# ML estimates for possibly hypothetical materials

[ML-r2SCAN with HSE06 band edges] MgLa/InAlP2 (001) Schottky junction (remark: this method failed a lab check): electron barrier = 0.72 eV
[ML-DFT (r2SCAN)] Mg2TiIn4 (space group Cmmm), (010) surface: work function = 3.91 eV
[ML-DFT (r2SCAN)] Sn8Fe40GaY7 (space group #139): estimated band gap = 0.00 eV
[ML-RPBE] Pt3Rh4V (space group #139), (001)-oriented surface: adsorption energy of H by RPBE = -0.35 eV
[ML-DFT (r2SCAN)] Rh2Zn3Ba (space group #191): plasma frequency = 3.60 eV
[ML-r2SCAN+rVV10] Rh6Ag3Mn2F42 (space group #2) (remark: without LO-TO splitting): highest zone-center phonon frequency = 709 cm⁻¹
[ML-DFT (r2SCAN)] Zr3SiO (space group R-3m): plasma energy in r2SCAN = 2.35 eV
[ML-DFT (r2SCAN)] Ru3Ta (space group #187): resistivity at 300 K = 25.1 μΩ cm
[ML-r2SCAN+rVV10 with HSE06 band edges] Mg (0001)/Cu2O (111) (cuprite structure) stack: electron barrier = 0.68 eV
[ML-DFT (r2SCAN)] Ga3Pt4Ca2Si (space group #115): formation energy = -0.94 eV per atom
[ML-DFT (r2SCAN)] PdSn/GaN (000-1) Schottky junction: interface energy = 1.69 J/m²
[ML-r2SCAN with HSE06 band edges] cubic aluminum antimonide, Sb self-interstitial (Sb_i), growth conditions giving the lowest defect formation energy (remark: further charges may be stable): formation energy with Fermi level in mid gap = 3.33 eV
[ML-r2SCAN+rVV10 with HSE06 band edges] Pt3Sn (111) contact to monolayer α-In2Se3 (tetrahedral In down) (remark: this method failed a lab check): electron barrier = 0.74 eV
[ML-r2SCAN, quasi-harmonic to first order] In2SiO5 (space group #6): mean linear thermal expansion at 300 K by r2SCAN = 4.4 10⁻⁶/K
[ML-DFT (r2SCAN)] non-crystalline Mg–Mo–Si (74 at.% Mg, 5 at.% Mo and 21 at.% Si) (remark: a learned potential made the glass): formation energy = 0.02 eV/atom
[ML-r2SCAN+rVV10] CeAl2Ag3Rh2S9 (space group P1): estimated band gap = 0.43 eV
[ML-DFT (r2SCAN)] Zn5V2O10 (space group P21/c), (10-2) surface, from the bulk band edges: ionization potential = 6.84 eV
[ML-HSE06 with spin–orbit coupling] InAs1−xSbx (x = 0.0625)/InxAl1−xSb (x = 0.625) heterojunction on a (001) GaAs0.125Sb0.875 substrate (remark: this method failed a lab check): electron barrier from the first layer into the second = 1.15 eV
[ML-HSE06, on the structure from r2SCAN] HgBePa9Br3O26 (space group #18): electronic permittivity in HSE06 = 4.70
[ML-r2SCAN+rVV10] Ge–As–Se–S glass (15 at.% Ge, 10 at.% As, 63 at.% Se and 12 at.% S) (remark: a learned potential made the glass): Young's modulus = 12.9 GPa
[ML-DFT (r2SCAN)] Lu3NaSi2O9 (space group #14), (100)-oriented surface: ionization potential = 5.97 eV
[ML-DFT (r2SCAN)] Mg-Al-O-N glass (cation ratio Mg:Al = 67:33, N/(N+O) = 0.43) (remark: a learned potential made the glass): static dielectric constant = 10.5
[ML-r2SCAN with hybrid band edges] a-Ti0.7Sc0.3O1.13N0.48/Ge interface (remark: a learned potential made the glass; this method failed a lab check): electron barrier = 0.95 eV
[ML-DFT (r2SCAN)] KPtSn6 (space group P4/nmm): formation energy = -0.21 eV per atom